## Ba2Zn2As2O (P63/mmc, #194), As and Zn on each other's sites, charge: 0
ML-r2SCAN results
energy required to interchange two atoms on nearby lattice sites: 3.21 eV

## iron cobalt arsenide Fe3Co3As (R-3m, #166), As and Co on each other's sites, charge: 0
ML-r2SCAN results
energy required to interchange two atoms on nearby lattice sites: 1.66 eV